Estimates, from a fitted model

# ML-estimated elastic constant C12 [GPa]; ML-estimated Debye temperature θ_D [K]; ML-estimated polycrystalline bulk modulus [GPa]; ML-estimated average volume per atom [Å³]
Nb3.7Si0.3: 138, 296, 180, 17.70
RbBaF3: 22.0, 245, 38, 22.0
Fe0.94Ni0.06: 134, 441, 150, 11.84
Nb0.8142Ti0.0708B2: 112, 875, 280, 9.00
Sb2Te2.95Rh0.05: 20.6, 165, 35, 31.8
RbKBr2: 6.0, 149, 14, 38.7
LuBr3: 9.9, 136, 18, 33.2
Fe2.925Ca0.081Mg0.069Al1.9Si2.85Ge0.15O12: 111, 709, 180, 9.61